Values estimated by a neural network (not first-principles results)

Formula  Symmetry  Theory  Bulk modulus [GPa]
orthorhombic MnFe2Pd3  Cmmm  ML-DFT-r2SCAN  162
orthorhombic Al3Ni8SnBiSb3  Imm2  ML-DFT-r2SCAN  123